Machine-learning estimates, not calculations

Task: estimate the ML-predicted r2SCAN+rVV10 result for a monoclinic Ta6S(10-1)/rhombohedral LaAlO3(10-14) stack (remark: this method failed a lab check: work of separation).
Answer: W_sep 1.97 J/m²

Q: What does ML-predicted r2SCAN+rVV10 give for P63/mcm Y5Ge3(0001) on P63/mmc Zr2InN(0001)?
A: The W_sep is 2.89 J/m².

Task: estimate the ML-predicted r2SCAN+rVV10 result for a cubic Y2C3(110)/cubic Fe(110) stack.
Answer: W_sep 2.34 J/m²

Q: What does ML-predicted r2SCAN+rVV10 give for a hexagonal CdS(0001)A/cubic Na2S(111) stack?
A: The W_sep is 0.55 J/m².